Machine-learning estimates, not calculations

Within estimated HSE, Fe on Ga's site next to Fe on Ga's site in beta-Ga2O3 (C2/m) (remark: shallow levels aren't counted) is found to have a (0/-) defect level above the top of the valence band of 3.83 eV.
Within ML-HSE, Se$_\text{O}$-Ti$_\text{Al}$ in theta-Al$_2$O$_3$ (C2/m) (remark: shallow levels aren't counted) is found to have a (+/0) defect level above the top of the valence band of 3.69 eV.
Ge$_\text{i}$ migration in rhombohedral LaAlO$_3$ (charge state +2) was studied in ML-predicted r²SCAN, where its migration barrier equals 1.63 eV.
Within estimated HSE, F on S's site next to Y on Mo's site in 2H-MoS2 (P63/mmc) is found to have a pairing energy (neutral pair from neutral constituents, energy cost of separating the pair) of 2.14 eV.
Within ML-HSE, Ag on Si's site next to interstitial Be in diamond cubic Si (Fd-3m) is found to have a pairing energy (neutral pair from neutral constituents, energy cost of separating the pair) of 1.58 eV.
Within ML-estimated HSE, Li$_\text{Zr}$-Y$_\text{Zr}$ in HfZrO$_4$ (Pc) (ordered alloy) is found to have a pairing energy (Fermi level at the conduction band minimum, energy cost of separating the pair) of -0.35 eV.
Within estimated HSE, Re on Si's site next to Zr on Si's site in beta-Si3N4 (P63/m) (remark: shallow levels aren't counted) is found to have a (0/-) defect level above the top of the valence band of 3.79 eV.
Within ML-estimated r²SCAN, N migration by the vacancy mechanism in Y3Al5O12 (Ia-3d) (garnet, on O's site, paired with a vacancy of O, charge +3) is found to have a migration barrier of 1.38 eV.